Machine-learning estimates, not calculations

scandium antimonide (100)/lithium phosphate (101) junction
functional: surrogate r2SCAN+rVV10
remark: this method failed a lab check: work of separation
work of separation: 0.52 J/m²

tantalum diboride (10-12)/HfRu (100) junction
functional: surrogate r2SCAN+rVV10
work of separation: 5.45 J/m²

Im-3m Li(110) on C2/c GdNbO4(110)
functional: surrogate r2SCAN+rVV10
remark: this method failed a lab check: work of separation
work of separation: 1.56 J/m²

magnesium metavanadate (001)/bismuth tantalate (110) junction
functional: surrogate r2SCAN+rVV10
work of separation: 1.58 J/m²

YZn (100)/PdGa (111) junction
functional: surrogate r2SCAN+rVV10
work of separation: 3.59 J/m²

zinc (10-10)/beryllium sulfide (110) junction
functional: surrogate r2SCAN+rVV10
remark: this method failed a lab check: work of separation
work of separation: 0.36 J/m²

vanadium diboride (10-11)/copper dialuminide (101) junction
functional: surrogate r2SCAN+rVV10
work of separation: 2.46 J/m²

zirconium diboride (11-20)/hexagonal cobalt (0001) junction
functional: surrogate r2SCAN+rVV10
work of separation: 3.95 J/m²

Co2MnGe (110)/strontium nitride bromide (0001) junction
functional: surrogate r2SCAN+rVV10
remark: this method failed a lab check: work of separation
work of separation: 0.44 J/m²

Co2FeGa (100)/indium phosphide (110) junction
functional: surrogate r2SCAN+rVV10
remark: this method failed a lab check: work of separation
work of separation: 2.46 J/m²

MgTe2O5 (010)/SrZn2P2 (0001) junction
functional: surrogate r2SCAN+rVV10
work of separation: 0.68 J/m²

hafnium diboride (10-11)/TaNi3 (100) junction
functional: surrogate r2SCAN+rVV10
work of separation: 4.38 J/m²

Fm-3m YP(100) on Pm-3m ThRh3(100)
functional: surrogate r2SCAN+rVV10
work of separation: 4.31 J/m²

Pd3B (001)/tantalum(V) nitride (001) junction
functional: surrogate r2SCAN+rVV10
remark: this method failed a lab check: work of separation
work of separation: 1.96 J/m²

P63/mmc AuSn(0001) on P63/mmc Hf3Al3C5(0001)
functional: surrogate r2SCAN+rVV10
work of separation: 2.45 J/m²

Ti2InN (0001)/Zr5Si3 (0001) junction
functional: surrogate r2SCAN+rVV10
work of separation: 4.26 J/m²

Cmcm SrSn(010) on I4/mmm Mn3Ga(001)
functional: surrogate r2SCAN+rVV10
work of separation: 1.34 J/m²

niobium carbide (100)/dicobalt boride (101) junction
functional: surrogate r2SCAN+rVV10
work of separation: 3.68 J/m²

tantalum triselenide (001)/Ti3Ge (110) junction
functional: surrogate r2SCAN+rVV10
work of separation: 1.96 J/m²

iron platinum (100)/Hf2Te (001) junction
functional: surrogate r2SCAN+rVV10
work of separation: 2.6 J/m²

Fm-3m Pb(110) on P42/mnm RuIn3(101)
functional: surrogate r2SCAN+rVV10
remark: this method failed a lab check: work of separation
work of separation: 1.48 J/m²

P-3m1 Ni2In3(01-11) on F-43m ZnTe(100)
functional: surrogate r2SCAN+rVV10
remark: this method failed a lab check: work of separation
work of separation: 1 J/m²

Hf3AlN (001)/aluminum (110) junction
functional: surrogate r2SCAN+rVV10
work of separation: 2.75 J/m²

erbium arsenide (100)/ThGe (100) junction
functional: surrogate r2SCAN+rVV10
work of separation: 1.27 J/m²